Ba15CaTa6CuGe2O36 (space group No. 139) was studied in ML-DFT-r2SCAN, where its average lattice thermal conductivity κ_L at 300 K without isotope scattering (Boltzmann transport equation, r2SCAN) equals 2.7 W/mK. Within ML-r²SCAN+U, a (10-1)-oriented surface of Dy2NiReO6 (space group No. 14) (remark: 4f levels left out) is found to have a valence band maximum below the vacuum level of 4.4 eV. Within ML-DFT-r2SCAN, CoZr4S8 (space group No. 12) (remark: without LO-TO splitting) is found to have a maximum zone-center phonon frequency (no LO-TO splitting) of 354 cm⁻¹. the InAs–InxGa1−xAs (x = 0.625) heterointerface (substrate: GaSb(110)) was studied in ML-HSE06 with spin–orbit coupling (remark: this method failed a lab check), where its conduction band step from InAs to In0.625Ga0.375As equals -0.1 eV.